Throughout this document, values are a machine-learned model's estimates of what the named functional would produce, not calculations or measurements. Some random noise has been added.

When the Au(001)/rutile-type IrO2(100) interface after the addition of a sheet density of 9.4e14 Ti atoms per cm² (remark: not checked against measurements) is treated with surrogate r2SCAN, the work of separation after relaxation is 0.8 J/m2.
The table lists the surrogate r2SCAN segregation energy (negative when the best interface site is more stable than a site inside the semiconductor) for the ScPd3/Si(111) interface with the Te-on-Si substitution (remark: an idealized interface) as -2.0 eV.
The binding energy (neutral pair relative to its separate neutral parts, positive if bound) for Te on the O sublattice directly beside a single Cu atom replacing Ti in rutile TiO2, according to surrogate HSE06, is 3.59 eV.
The surrogate r2SCAN functional places the segregation energy (minimum dopant energy over interface sites minus its energy within the semiconductor) for an extra W atom between lattice sites sitting between the RhGe film and the Si(001) surface (remark: an idealized interface) at -2.1 eV.
For an overlayer of Na(110) on ZrO2(210) (polar orthorhombic hafnia structure) with 12.1 atoms/nm² of B at the buried interface (remark: this method failed a lab check: a work of adhesion's change between two substrates), the work of separation (relaxed, with the impurity staying on whichever surface gives the lower energy) at the surrogate r2SCAN+rVV10 level of theory is 1.0 J/m2.
As for the defect in silicon made by adding a single Li interstitial to the vacancy-centred MgV cluster, the trap binding energy (last interstitial only, all species neutral, positive if trapped) with surrogate HSE06 comes out at about 1.6 eV.
With exchange and correlation described by surrogate HSE06, the defect binding energy (pair and separate parts all uncharged, positive means bound) for substitutional As on the Al site next to the Sc_Al substitutional defect in θ-Al2O3 is about 1.1 eV.
In surrogate r2SCAN, the film-substrate work of separation (including relaxation, with the impurity remaining on the surface where it is more stable) associated with the interface between Fe(110) and NiGe(210) (MnP structure) containing Cl at 9.0 atoms per nm² (remark: not checked against measurements) is 0.1 J/m2.
Checked the surrogate HSE06 neutral binding energy (referenced to the two isolated neutral defects, positive if pairing is favoured) for the Mn interstitial in the first coordination shell of Ag at an interstitial site in germanium and got 0.6 eV.
Applied to the Se_N substitutional defect next to substitutional vanadium on the B site in BN (F-43m) (remark: all defects neutral), surrogate HSE06 gives the pairwise binding energy as -0.19 eV.
In the case of an interface holding Zr at a dose of 7.0e14 cm^-2 between Cd(0001) and B-ended CuAl2-type Ta2B(001) (remark: not checked against measurements), the relaxed separation work (lower of the values for leaving the impurity on the film or on the substrate) from surrogate r2SCAN is 2.18 J/m².
Checked the surrogate HSE06 pair binding energy for a defect pair in Si with W at a site normally held by Si next to Sb occupying one Si site (remark: all defects neutral) and got about 1.6 eV.
